Neural-network predictions for known or invented materials (not simulated directly):

Calculations on orthorhombic W₃Mn₃B₄ (space group Amm2, no. 38) with ML-r2SCAN meta-GGA yield a DOS at the Fermi level (SOC included) of 0.301 per eV per atom.
Calculations on amorphous Ge₁₄Sb₂₃Se₆₃ (at.%) with ML-r2SCAN+rVV10 (remark: a learned potential made the glass) yield an average coordination number of 2.5.
With ML-r2SCAN + SOC, we obtain for tetragonal Sr₂Sn₆P₁₂S₉ (space group P4/m, no. 83) a spin-splitting energy ΔE (VB) of 0.00 meV.
With ML-r2SCAN meta-GGA, we obtain for In3Co2Ni3Rh4 (space group P4/mmm) a T_D of 362 K.
With ML-r2SCAN with HSE06 band edges, we obtain for C on S's site in K8LiBPt3S9 (space group P-1) (in the growth that favours it most) (remark: further charges may be stable) a defect formation energy at the valence band maximum (q = -1) of 6.36 eV.
Calculations on cubic Hf₃Sc₃Co₈Ru₂ (space group Fm-3m, no. 225) with ML-r2SCAN meta-GGA yield a max. atomic-sphere spin moment m_s of 1.44 Bohr magnetons.
Calculations on amorphous Ti₁₇Si₈Sb₅₂S₂₃ (at.%) with ML-r2SCAN+rVV10 (remark: a learned potential made the glass) yield an average coordination number of 4.2.
With ML-r2SCAN meta-GGA, we obtain for orthorhombic Ga₃Nb₁₃ (space group Amm2, no. 38) an imaginary part of the dielectric constant due to interband transitions at 1.5 eV of 34.6.